Estimates, from a fitted model

Columns: ML-estimated thermal conductivity k [W/(m K)]; ML-estimated highest phonon frequency [cm-1]; ML-estimated formation enthalpy [eV/atom]
AlIn3AsP3 7.1, 399, -0.43
O7Pb2Ta2 1.79, 855, -2.43
Nb2I6Cl6O23 1.45, 908, -0.67
Mn3Ge2Se6 2.73, 309, -0.60
BaMnSe3 0.78, 248, -1.30
Sn0.9Pb0.1Br2 0.54, 177, -0.86
Ba5Al2Bi6 0.71, 250, -0.87
Bi4Se3O0.1S2.9 0.68, 299, -0.33
Cs3ScSe3 (P2_13, #198) 0.58, 258, -1.62
SeF2 (Fm-3m, #225) 1.70, 587, -1.36
Zr1.12Ir0.735Pt0.245Sb0.9 5.8, 232, -1.04
WS3 8.4, 524, -0.53
Ce2Pd2O7 6.0, 628, -2.27
Tb1.12Rh0.98Sb0.54Sn0.36 10.1, 208, -0.96
InSb2As 9.3, 177, -0.10
MgAg2SnS4 0.90, 369, -0.65
Cl2GeH4N2 2.00, 2689, -0.59
Sm4Co2Ir5 5.3, 236, -0.58
Ag2DyYbF8 (I4_1/a, #88) 1.48, 484, -3.26
In2.085S2.97Te0.03 (Fd-3m, #227) 1.69, 349, -0.73
AgY(WO4)2 1.93, 912, -2.39
As3Ga7Gd 6.9, 242, -0.38
Zn0.04Cd0.96S 8.5, 299, -0.79
Cs2Se 0.78, 102, -1.32
Ta4GeTe4 1.55, 245, -0.38
LiYS2O6 2.29, 1094, -2.27
Sb12MoO33 (P1, #1) 6.9, 970, -1.51
Zn2Sn 51, 158, -0.01
TmBi2BrS4 0.63, 292, -1.04
TbIrSb (F-43m, #216) 8.1, 181, -0.95
Zn2Ge 21.4, 188, -0.04
TlCu1.81Fe0.19Se2 1.74, 225, -0.27